Properties predicted by machine learning for real and hypothetical materials (not calculations).

triclinic MnSe2Cl2 (P-1), V(Cl) by ML-DD-RSH-CAM (remark: further charges may be stable) → trap level Et − Ev (0/-1) 1.7 eV